{"formula": "CdBe2Se3", "sg": "Fdd2, no. 43", "case": "arsenic at the selenium position", "xc": "ML-r²SCAN, against HSE06's band edges", "ionization energy of the deepest defect level, measured from the nearer band edge [eV]": 1.13}
{"formula": "Ag2MgZrO4", "sg": "P2/m, no. 10", "case": "antimony at the zirconium position", "xc": "ML-r²SCAN, against HSE06's band edges", "ionization energy of the deepest defect level, measured from the nearer band edge [eV]": 0.67}
{"formula": "ZnBe4Se5", "sg": "I-4, no. 82", "case": "lithium at the beryllium position", "xc": "ML-r²SCAN+rVV10, against HSE06's band edges", "ionization energy of the deepest defect level, measured from the nearer band edge [eV]": 0.435}
{"formula": "ordered Ga0.75Al0.25Sb", "sg": "P-43m, no. 215", "case": "interstitial boron atom", "xc": "ML-r²SCAN+rVV10, against HSE06's band edges", "ionization energy of the deepest defect level, measured from the nearer band edge [eV]": 0.317}